Q: What does ML-r2SCAN give for Ca2SnSbPt7 (I4/m)?
A: The energy of the lowest plasmon mode is 12 eV.

Task: estimate the ML-r2SCAN result for KNaAcNbO5 (P4/nmm).
Answer: F_vib(600 K) -88 meV/atom

Task: estimate the ML-r2SCAN result for AlPtZn11 (C2/m).
Answer: plasma frequency along the direction where it is lowest 5.5 eV

Q: What does ML-r2SCAN+rVV10 give for Hf3Ni9Sb2As8 (I-42d)?
A: The Young's modulus is 146 GPa.